# Values estimated by a neural network for possibly hypothetical materials (not first-principles results)

Task: estimate the ML-r2SCAN+U+rVV10 result for monoclinic CoNi₂O₁₇P₃S₂ [#15].
Answer: shear modulus μ 41 GPa

Q: What does ML-r2SCAN+rVV10 with HSE06 band edges give for cubic HfO₂(110) with a B1 NdTe(100) overlayer (remark: this method failed a lab check; 4f levels left out)?
A: The barrier height ΦBn is 0.8 eV.

Q: What does ML-HSE06+SOC give for the Ge₀.₉₆₈₇₅Si₀.₀₃₁₂₅/Si₀.₄₀₆₂₅Ge₀.₅₆₂₅Sn₀.₀₃₁₂₅ interface grown on GaAs(110) (remark: this method failed a lab check)?
A: The Ec(Si₀.₄₀₆₂₅Ge₀.₅₆₂₅Sn₀.₀₃₁₂₅) - Ec(Si₀.₀₃₁₂₅Ge₀.₉₆₈₇₅) is -0.1 eV.

Task: estimate the ML-r2SCAN result for the (10-11) facet of hexagonal AgAu₃ [#194].
Answer: electron work function 4.9 eV

Q: What does ML-r2SCAN, quasi-harmonic to first order give for monoclinic Cu₂GePd₆ [#12]?
A: The r2SCAN-calculated average linear thermal expansivity at T = 300 K is 13 ppm/K.

Q: What does ML-r2SCAN give for orthorhombic Fe₄Ga₃V [#69]?
A: The plasma frequency ωp is 2.5 eV.

Q: What does ML-r2SCAN with HSE06's shift give for 76.6HfO₂-17SiO₂-6.4Al₂O₃ glass (mol%) (remark: a learned potential made the glass; this method failed a lab check)?
A: The predicted E_Tauc is 5.7 eV.

Task: estimate the ML-r2SCAN+rVV10 result for a film of hexagonal Zn(0001) on α-V₃S(110) (remark: this method failed a lab check).
Answer: ideal work of separation 2.1 J m-2

Task: estimate the ML-r2SCAN+rVV10 result for orthorhombic H₂IKS [#51].
Answer: formation energy per atom -0.8 eV atom⁻¹

Q: What does ML-r2SCAN give for ErSb on AlP(001)?
A: The interfacial energy per unit area (γ_int) is 0.7 J m-2.

Q: What does ML-r2SCAN give for monoclinic Cu₇Ge₃Se₆Te₆TlZr [#12]?
A: The valence-band hole effective mass is 0.8 m₀.

Task: estimate the ML-r2SCAN result for cubic O₆Ra₂SbYb [#225].
Answer: electron effective mass 17 m₀

Task: estimate the ML-r2SCAN+rVV10 with HSE06 band edges result for the Os(0001)/1L-SnSe junction (remark: this method failed a lab check).
Answer: barrier height ΦBn 0.7 eV

Task: estimate the ML-r2SCAN+D4 result for rhombohedral BNd [#166].
Answer: shear modulus μ 28 GPa

Task: estimate the ML-r2SCAN result for V_{Nb}[0] in orthorhombic Nb₂Pd₃Rh₃ [#47] (Nb-rich).
Answer: formation energy 2.9 eV

Q: What does ML-HSE06 give for Li_{Zn} in tetragonal AsOYZn [#129] (remark: further charges may be stable)?
A: The (0/1-) charge transition level above the VBM is 0.0 eV.

Q: What does ML-HSE06 give for monoclinic FrH₃KRb [#11]?
A: The predicted band gap is 3.4 eV.

Q: What does an ML model of a dielectric-dependent hybrid+SOC give for the CaHf₀.₅Zr₀.₅O₃/LaLuO₃ interface grown on PbSnO₃(001) (remark: this method failed a lab check)?
A: The Ec(LaLuO₃) - Ec(CaZr₀.₅Hf₀.₅O₃) is 1.1 eV.

Task: estimate the ML-r2SCAN result for an isolated Sn solute atom in palladium (Pd).
Answer: impurity solution energy relative to its pure element -2.0 eV

Task: estimate the ML-r2SCAN result for the (100) facet of tetragonal Al₃GeOs₄ [#123].
Answer: electron work function 4.6 eV

Q: What does ML-PBEsol give for the (131) facet of orthorhombic As₃Nb₂Ti [#65]?
A: The surface energy is 1.4 J m-2.

Task: estimate the ML-r2SCAN result for hexagonal Al₆C₅F₃O₁₅ [#176].
Answer: electron effective mass 10 m₀

Task: estimate the ML-r2SCAN+rVV10 result for monolayer MoTe2 on Tl(0001).
Answer: energy per unit area to separate the interface into unrelaxed slabs 0.5 J m-2

Q: What does ML-HSE06 give for As on S's site in TiS3 [P21/m] (remark: further charges may be stable)?
A: The (0/1-) charge transition level above the VBM is 0.6 eV.

Task: estimate the ML-r2SCAN result for the (111) surface of SnS2 [Fd-3m] (from the bulk band edges).
Answer: E_vac − E_VBM 6.4 eV

Task: estimate the ML-r2SCAN result for Sr2LuRuO6 [P21/c].
Answer: K0 159 GPa

Task: estimate the ML-r2SCAN result for tetragonal Au₄SrZn₂ [#139].
Answer: shear modulus μ 22 GPa

Q: What does ML-r2SCAN+rVV10 give for Sb₁₇Si₁₅Te₆₈ glass (remark: a learned potential made the glass)?
A: The formation energy is 0.0 eV atom⁻¹.

Task: estimate the ML-r2SCAN result for the (111) facet of cubic MgPt₇ [#225].
Answer: surface energy 1.6 J m-2

Task: estimate the ML-r2SCAN with HSE06 band edges result for Nb on Sb's site in BaSb2O6 [P-31m] (remark: further charges may be stable).
Answer: (1+/0) charge transition level above the VBM 1.1 eV

Q: What does ML-r2SCAN+rVV10 with HSE06 band edges give for Hᵢ in tetragonal cadmium telluromolybdate (CdMoTeO₆) [#113] (in the growth that favours it most) (remark: further charges may be stable)?
A: The formation energy ΔEf with the Fermi level at the center of the bandgap is 0.2 eV.

Q: What does ML-r2SCAN+D3 give for Ge₂₆Sb₁₇Se₅₇ glass (remark: a learned potential made the glass)?
A: The formation energy is -0.2 eV atom⁻¹.